crystal; symmetry; method; plasma frequency [eV]
Hf4PdC2As; P-6m2; ML-r2SCAN; 3.40
orthorhombic Sc2MgAl5; Amm2; ML-r2SCAN; 4.45